glassy (Y2O3)0.709(SiO2)0.222(ZrO2)0.068
functional: ML-r2SCAN+rVV10
remark: a learned potential made the glass
mean nearest-neighbour bond distance: 2.232 angstrom

amorphous Si70Al19K11 oxide
functional: ML-r2SCAN+rVV10
remark: a learned potential made the glass
mean nearest-neighbour bond distance: 1.897 angstrom

amorphous Si69Ba23K8 oxide
functional: ML-r2SCAN+rVV10
remark: a learned potential made the glass
mean nearest-neighbour bond distance: 2.166 angstrom

amorphous Co41B28Cr31
functional: ML-DFT (r2SCAN)
remark: a learned potential made the glass
mean nearest-neighbour bond distance: 2.413 angstrom

glassy Co40Sn29N31
functional: ML-DFT (r2SCAN)
remark: a learned potential made the glass
mean nearest-neighbour bond distance: 2.505 angstrom

amorphous Co49B25Zr26
functional: ML-DFT (r2SCAN)
remark: a learned potential made the glass
mean nearest-neighbour bond distance: 2.563 angstrom

glassy (ZrO2)0.59(HfO2)0.25(TiO2)0.16
functional: ML-r2SCAN+rVV10
remark: a learned potential made the glass
mean nearest-neighbour bond distance: 2.101 angstrom

glassy Ge30P27Te21Se22
functional: ML-r2SCAN+rVV10
remark: a learned potential made the glass
mean nearest-neighbour bond distance: 2.463 angstrom

glassy Si32Te45Se23
functional: ML-r2SCAN+rVV10
remark: a learned potential made the glass
mean nearest-neighbour bond distance: 2.460 angstrom

amorphous Si85Co15 oxide
functional: ML-r2SCAN+rVV10
remark: a learned potential made the glass
mean nearest-neighbour bond distance: 1.658 angstrom

glassy (Al2O3)0.57(Bi2O3)0.29(La2O3)0.14
functional: ML-r2SCAN+rVV10
remark: a learned potential made the glass
mean nearest-neighbour bond distance: 2.089 angstrom

amorphous Zn46Ga28Ag26 oxide
functional: ML-r2SCAN+rVV10
remark: a learned potential made the glass
mean nearest-neighbour bond distance: 2.079 angstrom